Surrogate-model predictions

estimated DFT-HSE06 predicts that the arsenic–phosphorus complex (As_N–P_N) in aluminum nitride (AlN) has a pair binding energy for p-type limit, E_F = E_v (positive means attraction) of -0.02 eV. estimated DFT-HSE06 gives the indium–magnesium complex (In_B–Mg_B) in cubic boron nitride (BN) (F-43m) a pair binding energy for p-type limit, E_F = E_v (positive means attraction) of 0.67 eV. surrogate DFT-HSE06 gives C on Be's site next to Sc on Be's site in wurtzite BeO (P63mc) a pair binding energy for n-type limit, E_F = E_c (positive means attraction) of 2.41 eV. estimated DFT-HSE06 gives Wᵢ migration in gallium phosphide (GaP) (+4 charge state) a migration barrier of 2.08 eV.